Machine-learning estimates, not calculations

formula & theory & remark & ideal work of separation [J m-2] \\
\hline
ScPd₃(111)/LiO(0001) interface & ML-predicted r²SCAN+rVV10 & this method failed a lab check: work of separation & 2.23 \\
TiAl(101)/Ca₃BN₃(110) interface & ML-predicted r²SCAN+rVV10 & this method failed a lab check: work of separation & 1.83 \\
TaRuSb(100)/cubic PbTiO₃(100) interface & ML-predicted r²SCAN+rVV10 & - & 1.71 \\
Ta₂C(0001)/Ni(111) interface & ML-predicted r²SCAN+rVV10 & - & 5.42 \\
body-centered cubic W(111)/cubic CdSe(111)A interface & ML-predicted r²SCAN+rVV10 & this method failed a lab check: work of separation & 2.26 \\
cubic TaN(100)/Ti₃SiC₂(0001) interface & ML-predicted r²SCAN+rVV10 & - & 3.81 \\
GeF₂(101)/OsSb₂(110) interface & ML-predicted r²SCAN+rVV10 & - & 0.34 \\
I4/m Nb5Se4(100) on P63/m Nb3S4(10-10) & ML-predicted r²SCAN+rVV10 & - & 1.76 \\
Pm-3m HfIr3(111) on P41212 SiO2(101) & ML-predicted r²SCAN+rVV10 & this method failed a lab check: work of separation & 2.8 \\
ThRh₃(111)/ε-GaSe(0001) interface & ML-predicted r²SCAN+rVV10 & this method failed a lab check: work of separation & 1.12 \\
Ho(0001)/BaTiF₆(112̄0) interface & ML-predicted r²SCAN+rVV10 & this method failed a lab check: work of separation & 1.86 \\
YPt₃(111)/VN(100) interface & ML-predicted r²SCAN+rVV10 & - & 2.22 \\
Lu(0001)/LaCd(111) interface & ML-predicted r²SCAN+rVV10 & - & 2.05 \\
Mg(0001)/VIr₃(100) interface & ML-predicted r²SCAN+rVV10 & - & 3.81 \\
Al(100)/K₂Se(110) interface & ML-predicted r²SCAN+rVV10 & this method failed a lab check: work of separation & 0.56 \\
TiB(101)/AlNbO₄(001) interface & ML-predicted r²SCAN+rVV10 & this method failed a lab check: work of separation & 2.05 \\
trigonal SiO₂(101̄0)/ilmenite-type CaSnO₃(0001) interface & ML-predicted r²SCAN+rVV10 & - & 2.8 \\
YH₂(110)/monoclinic BiVO₄(010) interface & ML-predicted r²SCAN+rVV10 & this method failed a lab check: work of separation & 2 \\
NbAs(001)/DyCl₃(001) interface & ML-predicted r²SCAN+rVV10 & this method failed a lab check: work of separation & 1.11 \\
YPt₂(111)/BaPd(010) interface & ML-predicted r²SCAN+rVV10 & - & 1.98 \\
Ru₂Si(100)/PtSi(101) interface & ML-predicted r²SCAN+rVV10 & - & 4.12 \\
Pt₂Si(100)/LaCuOS(101) interface & ML-predicted r²SCAN+rVV10 & this method failed a lab check: work of separation & 1.32 \\
Sr₃BiN(110)/FeP₂(010) interface & ML-predicted r²SCAN+rVV10 & - & 0.95 \\
R32 Ni3Se2(11-20) on I-42d CdSnAs2(100) & ML-predicted r²SCAN+rVV10 & this method failed a lab check: work of separation & 1.81 \\